Estimated by a model fitted to DFT

wurtzite ZnO (space group P63mc), complex of substitutional Cl on the O sublattice and substitutional Nb on the Zn sublattice by estimated HSE06 → binding energy (positive if they attract) (between neutral defects) -0.66 eV
rhombohedral LaAlO3, complex of Cl on the O sublattice and one Be atom in place of a host La atom at nearest-neighbour separation by ML-HSE06 → binding energy for Be_La(+2) + Cl_O(+2) → Be_La–Cl_O(+4) 1.25 eV
wurtzite GaN, Na_Ga-F_i pair by ML-HSE06 → pair binding energy at total charge -3 -0.28 eV
diamond cubic Si (space group Fd-3m), single Mg atom replacing Si immediately neighbouring the Co interstitial by ML-HSE06 → charge-conserving binding energy for Mg_Si(0) + Co_i(+1) → Mg_Si–Co_i(+1) 0.96 eV